Estimates, from a fitted model

# ML-estimated highest zone-centre phonon frequency [cm⁻¹]; ML-estimated enthalpy of formation ΔH_f [eV per atom]
orthorhombic Sr₂MnFeO₅ [Pnma, no. 62], 730, -2.52
V₁₂O₁₃, 460, -2.31
ZrPdN₂, 660, -0.92
Li₀.₂₅Na₀.₇₅F, 340, -3.03
LiAlC [P63/mmc], 700, -0.34
LuCo3C, 580, -0.32
LiAs₈, 360, -0.12
tetragonal Zr₀.₈₉Li₀.₁₁O₂ [I4₁/amd, no. 141], 760, -3.69